According to ML-r2SCAN, amorphous ZnO-Al2O3-SnO2 (molar ratio 48.5:21.2:30.3) (remark: a learned potential made the glass) has a static dielectric constant of 12.0.

At the ML-HSE06 level, Fe on Zn's site in ZnCdSn2As4 (space group I-4) (remark: further charges may be stable) shows a transition level above valence band (+1/0) of 0.10 eV.